OK so KPr(WO₄)₂ has an ML-estimated heat conductivity of 2.76 W/(m K).
Room-temperature ML-estimated total thermal conductivity of Sc₂O₁.₃₈S₁.₆₂: 19.7 W/m·K
Cs4Hg2RuCl12 possesses an ML-estimated thermal conductivity of 0.72 W m⁻¹ K⁻¹.
Per our discussion, Te₃CeBi₂ has an ML-estimated heat conductivity of 0.79 W/(m K).